ML estimates for known or invented materials:

ML-r²SCAN with spin–orbit coupling run on Ag2NaKI4 (I222, no. 23) finished: conduction spin splitting = 0.0 meV
ML-r²SCAN with spin–orbit coupling run on FrK3Ge10As10 (P-4) finished: conduction spin splitting = 0.1 meV
ML-r²SCAN with spin–orbit coupling run on InNaRb2Cl6 (Fm-3m, no. 225) finished: conduction spin splitting = 0.0 meV
ML-r²SCAN with spin–orbit coupling run on NH4CH2NO2 (P1) finished: conduction spin splitting = 0.0 meV
ML-r²SCAN with spin–orbit coupling run on WRbNaSe4 (P21/m, no. 11) finished: conduction spin splitting = 0.0 meV
ML-r²SCAN with spin–orbit coupling run on CdBaSiS4 (Ama2, no. 40) finished: conduction spin splitting = 0.0 meV
ML-r²SCAN with spin–orbit coupling run on MnCl2F12 (P-4m2, no. 115) finished: conduction spin splitting = 0.0 meV
ML-r²SCAN with spin–orbit coupling run on P17H16N4O (P-1, no. 2) finished: conduction spin splitting = 0.0 meV
ML-r²SCAN with spin–orbit coupling run on MnRbI3 (P-1, no. 2) finished: conduction spin splitting = 0.0 meV
ML-r²SCAN with spin–orbit coupling run on CThO4 (P2/c, no. 13) finished: conduction spin splitting = 0.0 meV
ML-r²SCAN with spin–orbit coupling run on LiScHf2S6 (P-31m) finished: conduction spin splitting = 0.0 meV
ML-r²SCAN with spin–orbit coupling run on Ga3LiK2F12 (R-3m, no. 166) finished: conduction spin splitting = 0.0 meV